# Machine-learning estimates

[ML-DFT-r2SCAN] CsNb3Mo2O14 (R-3m): electronic contribution to the dielectric constant from r2SCAN = 4.2
[ML-r2SCAN with HSE06 band edges] CoIn2 in contact with Si(001) (remark: this method failed a lab check): Schottky barrier height for electrons = 0.6 eV
[ML-DFT-r2SCAN] Sr3Ta10Zn2Sb10O45 (P-1), neutral O monovacancy, O-rich chemical potentials: energy of formation = 3.9 eV
[ML-r2SCAN+rVV10 with HSE06 band edges] monolayer MoSi2N4 supported on TiN(100) (remark: this method failed a lab check): Schottky barrier height for electrons = -0.1 eV
[ML-DFT-r2SCAN] MoIr3 in contact with BP(001): γ_int = 1.6 J/m²
[ML-DFT-r2SCAN] amorphous Lu64C16N11Co9 at 2.580 g/cm³ (remark: a learned potential made the glass): static dielectric constant ε_0 = 16
[ML-DFT-r2SCAN] K2AgNbS4 (Fddd): incompressibility = 20 GPa
[ML-r2SCAN+rVV10] Ti(0001)/ZrO2(101) (tetragonal zirconia type) stack (remark: this method failed a lab check): reversible work per unit area to separate the interface into two free surfaces = 2.9 J/m²
[ML-DFT-HSE06] TlPbBr3 (R3c): estimated bandgap energy = 3.4 eV
[ML-r2SCAN with HSE06 band edges] Sr2Sn (Pnma), Li substitutional on Sr (remark: further charges may be stable): trap level E_t − E_v (0/−1) = 0.0 eV
[ML-DFT-r2SCAN] amorphous Fe oxynitride with 19% N (remark: a learned potential made the glass): static dielectric constant ε_0 = 16
[an ML model of the study of adsorption in HSE06+D4 (starting from r2SCAN's structures)] Sr2Ga2Ge (C2/m), (20-3) surface: HSE06+D4 adsorption energy of hydrogen = -0.4 eV
[an ML model of a dielectric-dependent hybrid + SOC] β-Al0.75In0.5Ga0.75O3–β-Al0.75In0.25GaO3 heterointerface on β-Al0.75Ga1.25O3(−201) (remark: this method failed a lab check): ΔE_c (second layer relative to the first layer) = 0.4 eV
[ML-DFT-HSE06] Yb2Ag(MnO3)2 (P2/c): estimated bandgap energy = 0.7 eV
[ML-r2SCAN+rVV10] Ag24Er7BiBr48 (P-1): shear modulus of elasticity = 8 GPa
[ML-r2SCAN+rVV10] TlSn3PS2F8 (Pnma): hole effective mass = 1.4 m_0